Machine-learning estimates, not calculations

KBr(001) with a Zr(0001) overlayer | ML-estimated r²SCAN+rVV10 (remark: this method failed a lab check: a work of adhesion's change between two substrates) | W_sep 0.65 J/m²
I4/mmm Gd2BiO2(001) on Fm-3m Ni(110) | ML-estimated r²SCAN+rVV10 | W_sep 2.96 J/m²
Ta5B6(010)/Ca3GeO(121) interface | ML-estimated r²SCAN+rVV10 (remark: this method failed a lab check: work of separation) | W_sep 1.81 J/m²
I4/mmm ZrH2(112) on P4132 Mo3Al2C(100) | ML-estimated r²SCAN+rVV10 | W_sep 3.18 J/m²
ZrSiSe(001)/KF(100) interface | ML-estimated r²SCAN+rVV10 (remark: this method failed a lab check: work of separation) | W_sep 0.28 J/m²
NbRu(110)/MoO3(100) interface | ML-estimated r²SCAN+rVV10 (remark: this method failed a lab check: work of separation) | W_sep 2.42 J/m²
HfTe3(001)/SrMg(111) interface | ML-estimated r²SCAN+rVV10 | W_sep 1.37 J/m²
ReB2(10−10) with a Sb(0001) overlayer | ML-estimated r²SCAN+rVV10 (remark: this method has passed no lab check, and failed one on pairs that react) | W_sep 1.71 J/m²
Pnma PdSi(101) on Fm-3m CaO(100) | ML-estimated r²SCAN+rVV10 (remark: this method failed a lab check: work of separation) | W_sep 0.74 J/m²
Cu2GeS3(010)/Te(10-10) interface | ML-estimated r²SCAN+rVV10 | W_sep 0.32 J/m²
RbSmS2(0001)/Th2N2Te(101) interface | ML-estimated r²SCAN+rVV10 | W_sep 0.8 J/m²
BaCl2(001)/MgTe(10-10) interface | ML-estimated r²SCAN+rVV10 | W_sep 0.81 J/m²
MoC(10-11)/hexagonal MoTe2(0001) interface | ML-estimated r²SCAN+rVV10 (remark: this method failed a lab check: work of separation) | W_sep 1.08 J/m²
Li3Sb(111)/CdTe(111)B interface | ML-estimated r²SCAN+rVV10 | W_sep 0.99 J/m²
rutile-type TiO2(110) with a La(111) overlayer | ML-estimated r²SCAN+rVV10 (remark: this method failed a lab check: a work of adhesion's change between two substrates) | W_sep 2.72 J/m²
Pm-3m ScPt(111) on P-3m1 PdTe2(0001) | ML-estimated r²SCAN+rVV10 | W_sep 2.13 J/m²
I4/mmm TaNi2(110) on Fm-3m MgSe(100) | ML-estimated r²SCAN+rVV10 (remark: this method failed a lab check: work of separation) | W_sep 1.69 J/m²
Fd-3m NdPt2(110) on P6/mmm TaB2(0001) | ML-estimated r²SCAN+rVV10 | W_sep 4.29 J/m²
Fm-3m Ni(111) on P-3m1 SrMg2N2(0001) | ML-estimated r²SCAN+rVV10 (remark: this method failed a lab check: work of separation) | W_sep 1.61 J/m²
NbP(103)/Tl(10-10) interface | ML-estimated r²SCAN+rVV10 | W_sep 1.17 J/m²
Co2Si(101)/Ta2C(01-11) interface | ML-estimated r²SCAN+rVV10 | W_sep 4.78 J/m²
LaRu2(111)/ZrNi3(0001) interface | ML-estimated r²SCAN+rVV10 | W_sep 3.49 J/m²
Fm-3m KBr(110) on Fd-3m C(111) | ML-estimated r²SCAN+rVV10 | W_sep 0.39 J/m²
P6/mmm YGa2(0001) on I4/mcm W2B(101) | ML-estimated r²SCAN+rVV10 | W_sep 3.44 J/m²